ML estimates for possibly hypothetical materials:

crystal  symmetry  method  result
Mg₂ScAlO₅  Cmcm, orthorhombic  ML-DFT-HSE06  electronic permittivity 3.25
GaBr₂  Pnna, orthorhombic  ML-r2SCAN and r2SCAN+rVV10  electronic permittivity 3.96
chalcopyrite BeSnP₂  -  ML-r2SCANh  electronic permittivity 9.3
K₂C₂S₄·H₂S  C2/c, monoclinic  ML-DFT-HSE06  electronic permittivity 3.28
Ti₂RuO₆  P4₂/mnm, tetragonal  ML-DFT-r2SCAN  electronic permittivity by r2SCAN 8.9
KPrCdS₃  R3m, rhombohedral  ML-DFT-r2SCAN  electronic permittivity by r2SCAN 4.74
CaCoF₄  I4/mcm, tetragonal  ML-DFT-HSE06  electronic permittivity 2.28
CaTi₄N₆  Cmcm, orthorhombic  ML-PBE0  electronic permittivity 10.3
K₄O₃  Pca2₁, orthorhombic  ML-DFT-HSE06  electronic permittivity 2.59
CuSi₂Sn₂As₂S₄  P1̄, triclinic  ML-r2SCANh  electronic permittivity 8.5
MgGa7Co15F55  Pna21  ML-HSE06, on the structure from r2SCAN+U  electronic permittivity 2.26
Li₂Y₂FeS₅  P2₁/m, monoclinic  ML-r2SCANh  electronic permittivity 5.47
cubic antiperovskite Sr₃PN  -  ML-DFT-r2SCAN  electronic permittivity 7.37
RuZr3S8  I-42m  ML-PBE0  electronic permittivity 9.8
Ga₃SiGe₂Te₉  C2/c, monoclinic  ML-r2SCAN and r2SCAN+rVV10  electronic permittivity 10.2
BiSbTe3  R3m  ML-DFT-r2SCAN  electronic permittivity 29.0
Ni₂ScWO₆  P1, triclinic  ML-r2SCAN+U and HSE06  electronic permittivity 5.03
AgNb₃O₈  C2/c, monoclinic  ML-DFT-r2SCAN  electronic permittivity 6.03
Cs₂SiO₂(OH)₂  C2/c, monoclinic  ML-DFT-HSE06  electronic permittivity 2.46
CaMnSiS₄  I222, orthorhombic  ML-DFT-HSE06  electronic permittivity 4.93
Be₂Hg₃SeS₄  I4̄m2, tetragonal  ML-DFT-r2SCAN  electronic permittivity by r2SCAN 7.61
TlLaTe₂  P3̄1c, trigonal  ML-DFT-r2SCAN  electronic permittivity by r2SCAN 8.5
MgGa₂FePb₃S₈  I4̄3m, cubic  ML-HSEsol  electronic permittivity 6.79
Na₂LiF₃  Fm3̄m, cubic  ML-DFT-r2SCAN  electronic permittivity 1.89